compound; symmetry; functional; interband part of Im ε(ω) at a photon energy of 5 eV
Ra2EuMoO6; Fm-3m, no. 225; ML-r2SCAN meta-GGA; 2.73
Rh2AgZn2; C2/m; ML-r2SCAN meta-GGA; 6.60